Estimates, from a fitted model

Columns: ML-estimated C44 [GPa]; ML-estimated formation enthalpy [eV/atom]; ML-estimated thermal conductivity [W m⁻¹ K⁻¹]; ML-estimated highest phonon frequency [meV]; ML-estimated fusion temperature [kelvins]
PrGa6 = 37 -0.38 20 31.9 940
InFe = 45 0.02 10 29.9 1200
MnPd$_{10}$ intermetallic = 80 -0.13 44 26.7 1600
SbI$_{5}$ = 7.1 -0.17 0.49 23.7 420
Mn$_{23}$Ga$_{23}$Ni$_{54}$ intermetallic = 100 -0.32 27 31.3 1400
LaFe = 16 0.02 5.6 26.7 1100
TbNiCr intermetallic = 34 -0.18 4.1 30.7 1300
V$_{0.07}$Nb$_{0.93}$ intermetallic = 23 -0.02 31 29.5 2400
Dy$_{3}$Ti$_{29}$Si$_{4}$O$_{10}$ = 80 -1.56 7.3 65.5 2100
NBr = 3.6 0.23 2.0 123 240
sodium thallium bromide (Na$_{0.9}$Tl$_{0.1}$Br) = 9 -1.72 1.0 18.5 840
cesium barium copper fluoride (CsBa$_{3}$CuF$_{9}$) = 18 -3.50 1.2 65.6 1300
Au$_{0.7}$Co$_{0.3}$ intermetallic [Fm-3m] = 58 0.09 47 24.3 1200
Zn0.1Fe0.9O = 52 -1.49 3.8 68.5 1600
cubic Cs₃GdBr₆ [Fm-3m] = 4.8 -2.14 0.61 21.2 1000
RbSn$_{3}$ intermetallic = 12 -0.25 1.1 21.7 700
Nb(PtMo)$_{2}$ intermetallic = 110 -0.39 23 32.5 2100
Ru$_{0.2}$Zn$_{0.8}$ intermetallic = 66 -0.15 17 32.1 1100
scandium iron fluoride (Sc$_{0.8}$Fe$_{0.2}$F$_{3}$) [R-3c] = 28 -3.89 4.2 77.7 1400
dititanium oxide = 120 -1.96 28 61.9 2300
chromium rubidium selenide (CrRbSe$_{2}$) = 27 -1.01 1.8 31.7 1300
Ta$_{0.1}$W$_{0.9}$ intermetallic = 140 -0.06 110 29.7 3400
CsTaO3 [Pm-3m] = 90 -2.83 6.6 55.0 1900
calcium lithium iodide (CaLiI$_{3}$) = 7.5 -1.69 0.65 29.5 780
potassium bismuth silver chloride (K$_{2}$BiAgCl$_{6}$) [Fm-3m] = 7.5 -1.45 0.43 35.2 730
CePt$_{3}$ intermetallic = 47 -0.94 5.1 21.2 1900
DyIn₀.₉Nb₀.₁O₃ = 74 -2.96 3.7 85.1 2200
zirconium phosphide (Zr$_{3}$P$_{4}$) = 64 -1.33 5.4 47.7 2200
sodium phosphide (NaP$_{3}$) = 11 -0.25 3.1 70.5 740
Ti$_{0.9}$V$_{0.1}$ intermetallic = 47 -0.01 11 33.9 1600
chromium arsenide (Cr$_{3}$As$_{7}$) = 71 -0.22 4.3 38.9 1300
B$_{12}$V [Fm-3m] = 250 -0.17 39 135 2200